Machine-learning estimates, not calculations

Compound, Method, Remark, Work of separation [J/m2]
LaGaO3 (010) (orthorhombic perovskite structure) with a Be (0001) overlayer, ML-predicted r2SCAN+rVV10, this method failed a lab check: a work of adhesion's change between two substrates, 2.14
WN (0001)/Hf3Ge2 (100) stack, ML-predicted r2SCAN+rVV10, -, 4.56
P6/mmm ThNi2(10-11) on Cmcm Pd3Te2(110), ML-predicted r2SCAN+rVV10, -, 2.74
RbAlF4 (100)/K2PdCl4 (111) stack, ML-predicted r2SCAN+rVV10, -, 0.39